ML-r2SCAN gives Cd4Sb2O9 in No. 23 an εs of 13. ML-r²SCAN with HSE06 band edges predicts that Al on the Mg site in SrMgF4 in No. 36 (growth conditions giving the lowest defect formation energy) (remark: further charges may be stable) has a midgap formation energy of -2.0 eV. ML-r2SCAN gives Ag5Ga5Mn2 in No. 12 an estimated band gap of 0.0 eV. ML-r²SCAN with HSE06 band edges predicts that Sn on the As site in Na6GaAs3 in No. 2 (remark: further charges may be stable) has a (0/-1) thermodynamic transition level above the valence band edge of 0.7 eV.